Approximate values: calculated results with some random noise added.

For the metastable E(0/-) - E_VBM for the complex formed by the O vacancy and H at an interstitial site in alpha-quartz germanium dioxide, the approximate HSE06 value is 4.74 eV.
The short answer is that the approximate r2SCAN Gibbs free energy of grain boundary segregation for the Sb impurity in Pt at T = 900 K is -0.33 eV.
Within the approximate HSE06 approximation, the energy difference ΔE for Ge-site substitution in bulk-like Ge, measured from the main interface site for Tl_Ge at the GaAs/Ge(110) heterointerface (impurity sheet density 1.46×10¹⁴ cm⁻²) takes the value about 0.12 eV.
Going by approximate HSE06 with spin–orbit coupling, the hole barrier from In0.375Al0.375Ga0.25P into In0.25Ga0.75As0.1875P0.8125 for the junction between In0.375Al0.375Ga0.25P and In0.25Ga0.75As0.1875P0.8125, pseudomorphic on GaAs(001) should be about -0.6 eV.
As for V_Co-mediated Ru_Co diffusion in fluorite-type cobalt disilicide (Fm-3m), the highest saddle-point energy for solute jumps with approximate r2SCAN comes out at 1.94 eV.
Note on V_Ti-mediated Cr_Ti diffusion in C54 titanium disilicide (Fddd): upper bound for the barrier height of long-range 3-D migration with approximate r2SCAN is 4.55 eV.
Method: approximate HSE06; property: metastable E_CBM - E(-/2-); structure: the complex formed by Mg substituting for Ti and Mg substituting for Ti in rutile titanium dioxide (remark: sensitive to the host's soft mode); value: 2.98 eV.
The short answer is that the approximate r2SCAN+rVV10 with HSE06 band edges p-type Schottky barrier height for P6_3/mmc Cr2AlC(10-10) deposited on F-43m ZnSe(110) (remark: this method failed a lab check: a barrier's change between two metals on one substrate) is 1.51 eV.
